Surrogate-model predictions

When a Se_N substitution paired with a H_i interstitial in wurtzite GaN is calculated with estimated HSE06 (remark: shallow levels aren't counted), the ε(+2/0) − E_V is 2.15 eV. When a vanadium atom occupying a silicon lattice site adjacent to a manganese atom occupying a carbon lattice site in 4H-silicon carbide is calculated with surrogate HSE06 (remark: shallow levels aren't counted), the charge-state transition level (+3/+2) referenced to the VBM is 0.14 eV. When the Ge_Zr-I_O complex in monoclinic ZrO2 is calculated with ML-HSE06 (remark: shallow levels aren't counted), the transition level above valence band (+5/+3) is 0.18 eV. We ran ML-predicted HSE06 on the Li_i-Ni_i complex in wurtzite AlN (remark: shallow levels aren't counted) and found that its +1/0 level, VBM-referenced is 4.79 eV. We ran ML-estimated HSE06 on a nearest-neighbor pair of N on the P site and substitutional Ga on the P sublattice in zinc-blende InP (remark: shallow levels aren't counted) and found that its E(-1/-2) − E_VBM is 1.14 eV. When the Se_C-Si_C complex in diamond (C) is calculated with ML-estimated HSE06 (remark: shallow levels aren't counted), the transition level above valence band (+2/+1) is 2.54 eV. When the N_O-V_O pair in baddeleyite-type HfO2 is calculated with surrogate HSE06 (remark: shallow levels aren't counted), the transition level above valence band (+4/+1) is 1.31 eV. When F on the O sublattice next to a single Te atom replacing O in α-quartz SiO2 (P3221) is calculated with estimated HSE06 (remark: shallow levels aren't counted), the transition level above valence band (+3/+2) is 0.12 eV.